Formula, Symmetry, Functional, Interband ε2 at 0.5 eV
Sc8Mo4CN3, Pbcm, ML-r²SCAN, 48
orthorhombic Y3Si4, Cmcm, ML-r²SCAN, 43
rhombohedral Zn4SiNb3N8, R-3m, ML-r²SCAN, 5
Sn4Se, Fdd2, ML-r²SCAN, 55
tetragonal CaCu2, I4_1/amd, ML-r²SCAN, 60
Ti3C, C2/m, ML-r²SCAN, 55
orthorhombic ScPt6Al5, Cmmm, ML-r²SCAN, 64
monoclinic Mg2AuGa2, C2/c, ML-r²SCAN, 85
monoclinic Au2Ag3In, Cm, ML-r²SCAN, 78
hexagonal Ta4V5Cr3, P-6m2, ML-r²SCAN, 64
rhombohedral Ca4Ga2Sn2RhAu, R-3m, ML-r²SCAN, 30
hexagonal BiRu2, P6_3/mmc, ML-r²SCAN, 56
orthorhombic IrGe4, Fdd2, ML-r²SCAN, 41
cubic YbNi, Pm-3m, ML-r²SCAN, 64
monoclinic Sc4PbTeS2, P2/m, ML-r²SCAN+rVV10, 33
Hf4Ta2MnCuRh12, F222, ML-r²SCAN, 55
MgMnPt6, P4bm, ML-r²SCAN, 78
monoclinic Ca3Cu2Ga4, C2/m, ML-r²SCAN, 51
tetragonal Pt3AuZn2, P4/mmm, ML-r²SCAN, 32
NiRhSe4, P2/m, ML-r²SCAN+rVV10, 35
hexagonal Y3CuIn3Ge2, P-62m, ML-r²SCAN, 32
tetragonal Sc2MgCd, P4/mmm, ML-r²SCAN, 39
orthorhombic WRhPd, Cmcm, ML-r²SCAN, 52
monoclinic Nb2Se2S, P2_1/m, ML-r²SCAN, 27